Interstitial Hf (Hfᵢ) in SrHf₄P₆O₂₄ (No. 148) (growth conditions giving the lowest defect formation energy) was studied in ML-r²SCAN with HSE06 band edges (remark: further charges may be stable), where its defect formation energy E^f for a mid-gap Fermi level equals 4.09 eV. Within ML-r²SCAN with HSE06 band edges, a Li monovacancy (VLi) in LiAtO₃ (No. 173) (growth conditions giving the lowest defect formation energy) (remark: further charges may be stable) is found to have a defect formation energy E^f for a mid-gap Fermi level of 0.50 eV. Within ML-r²SCAN with HSE06 band edges, a vanadium-on-Hf substitution in Bi₆HfO₁₆P₂ (No. 5) (growth conditions giving the lowest defect formation energy) (remark: further charges may be stable) is found to have a defect formation energy E^f for a mid-gap Fermi level of 0.27 eV. Ag on Cd's site in Cd2Si3Ag8GeSe14 (C2/m) (in the growth that favours it most) was studied in ML-r²SCAN with HSE06 band edges (remark: further charges may be stable), where its defect formation energy E^f for a mid-gap Fermi level equals -0.03 eV. Interstitial Ca (Caᵢ) in calcium pyrovanadate (No. 2) (growth conditions giving the lowest defect formation energy) was studied in ML-r²SCAN with HSE06 band edges (remark: further charges may be stable), where its defect formation energy E^f for a mid-gap Fermi level equals 0.96 eV. Within ML-r²SCAN with HSE06 band edges, a Br-on-Se substitution (BrSe) in RhSbSe (No. 198) (growth conditions giving the lowest defect formation energy) (remark: further charges may be stable) is found to have a defect formation energy E^f for a mid-gap Fermi level of 0.89 eV. An Ag monovacancy (VAg) in AlCdAgSe₃ (No. 8) (growth conditions giving the lowest defect formation energy) was studied in ML-r²SCAN+rVV10 with HSE06 band edges (remark: further charges may be stable), where its defect formation energy E^f for a mid-gap Fermi level equals 0.08 eV. Within ML-r²SCAN+rVV10 with HSE06 band edges, interstitial O (Oᵢ) in Ca₃ZrP₂Pt₃O₁₆ (No. 58) (growth conditions giving the lowest defect formation energy) (remark: further charges may be stable) is found to have a defect formation energy E^f for a mid-gap Fermi level of 1.95 eV. An Ag-on-Zn antisite defect (AgZn) in ZnAg₂GeS₄ (No. 31) (growth conditions giving the lowest defect formation energy) was studied in ML-r²SCAN with HSE06 band edges (remark: further charges may be stable), where its defect formation energy E^f for a mid-gap Fermi level equals -0.01 eV. Interstitial Ne in Li2NdCuOSeS (P4/nmm) was studied in an ML model of the study of a defect (r²SCAN, against HSE06's band edges) (remark: further charges may be stable), where its defect formation energy E_f (E_F at midgap, most favorable chemical potentials) equals 2.52 eV. Within ML-r²SCAN+rVV10 with HSE06 band edges, Ga on Na's site in NaNbS6 (Cmcm) (in the growth that favours it most) (remark: further charges may be stable) is found to have a defect formation energy E^f for a mid-gap Fermi level of 1.68 eV. Fe on Sr's site in Sr2GeO4 (P21/c) (in the growth that favours it most) was studied in ML-r²SCAN with HSE06 band edges (remark: further charges may be stable), where its defect formation energy E^f for a mid-gap Fermi level equals 1.50 eV. Within ML-r²SCAN with HSE06 band edges, a Li-on-Be substitution (LiBe) in Cr₂NiBeO₅ (No. 55) (growth conditions giving the lowest defect formation energy) (remark: further charges may be stable) is found to have a defect formation energy E^f for a mid-gap Fermi level of -0.04 eV. A N-on-S substitution (NS) in ordered In₀.₂₅Ga₀.₇₅S (No. 11) (growth conditions giving the lowest defect formation energy) was studied in ML-r²SCAN+rVV10 with HSE06 band edges (remark: further charges may be stable), where its defect formation energy E^f for a mid-gap Fermi level equals 1.61 eV. Within ML-r²SCAN with HSE06 band edges, a Si monovacancy (VSi) in SiPN₃ (No. 4) (growth conditions giving the lowest defect formation energy) (remark: further charges may be stable) is found to have a defect formation energy E^f for a mid-gap Fermi level of 6.61 eV. An Ag monovacancy (VAg) in TaAgS₂ (No. 194) was studied in an ML model of the study of a defect (r²SCAN, against HSE06's band edges) (remark: further charges may be stable), where its defect formation energy E_f (E_F at midgap, most favorable chemical potentials) equals 0.04 eV. A Ce substitutional on Bi in bismuth(III) oxide (Pccn) (in the growth that favours it most) was studied in ML-r²SCAN with HSE06 band edges (remark: further charges may be stable), where its defect formation energy E^f for a mid-gap Fermi level equals 0.94 eV. Within ML-r²SCAN+rVV10 with HSE06 band edges, N on Se's site in RbAgSe4 (P212121) (in the growth that favours it most) (remark: further charges may be stable) is found to have a defect formation energy E^f for a mid-gap Fermi level of 3.33 eV. The Sb interstitial (Sbᵢ) in Si₂O₃Cl₂ (No. 122) was studied in an ML model of the study of a defect (r²SCAN, against HSE06's band edges) (remark: further charges may be stable), where its defect formation energy E_f (E_F at midgap, most favorable chemical potentials) equals 3.58 eV. Within an ML model of the study of a defect (r²SCAN, against HSE06's band edges), the Zn interstitial (Znᵢ) in RhY₃O₆ (No. 148) (remark: further charges may be stable) is found to have a defect formation energy E_f (E_F at midgap, most favorable chemical potentials) of 3.37 eV. Within ML-r²SCAN with HSE06 band edges, a Sb-on-Cd substitution (SbCd) in cadmium germanium nitride (No. 122) (growth conditions giving the lowest defect formation energy) (remark: further charges may be stable) is found to have a defect formation energy E^f for a mid-gap Fermi level of 0.49 eV. An Ag-on-Al antisite defect (AgAl) in Al₂AgLiTe₄ (No. 82) (growth conditions giving the lowest defect formation energy) was studied in ML-r²SCAN with HSE06 band edges (remark: further charges may be stable), where its defect formation energy E^f for a mid-gap Fermi level equals 0.52 eV. Within an ML model of the study of a defect (r²SCAN, against HSE06's band edges), interstitial H in Ge3SrO (P3) (remark: further charges may be stable) is found to have a defect formation energy E_f (E_F at midgap, most favorable chemical potentials) of 1.07 eV.